A fitted model's guesses for real and hypothetical materials

| compound | method | remark | electron barrier [eV] |
|---|---|---|---|
| 4H-SiC with an a-Sc0.9Si0.1N1.03 overlayer | ML-r2SCAN with hybrid band edges | a learned potential made the glass; this method failed a lab check | -0.3 |
| GaN with an a-Sc0.7Hf0.3O1.65 overlayer | ML-r2SCAN with hybrid band edges | a learned potential made the glass; this method failed a lab check | 1.8 |
| InAlAs2 with an a-Sc0.7Zr0.3O1.65 overlayer | ML-r2SCAN with hybrid band edges | a learned potential made the glass; this method failed a lab check | 1.7 |
| GaAs with an a-Hf0.9Ca0.1O1.9 overlayer | ML-r2SCAN with hybrid band edges | a learned potential made the glass; this method failed a lab check | 2.2 |
| SiGe with an a-Zr0.9Ge0.1O2 overlayer | ML-r2SCAN with hybrid band edges | a learned potential made the glass; this method failed a lab check | 1.5 |
| single-layer MoSe2 with an a-LaPO4 overlayer | ML-r2SCAN with hybrid band edges | a learned potential made the glass; this method failed a lab check | 3.2 |
| GaP with an a-B0.8Ta0.2O1.7 overlayer | ML-r2SCAN with hybrid band edges | a learned potential made the glass; this method failed a lab check | 1.8 |
| amorphous Hf0.7Al0.3O1.85 on GaP | ML-r2SCAN with hybrid band edges | a learned potential made the glass; this method failed a lab check | 1.7 |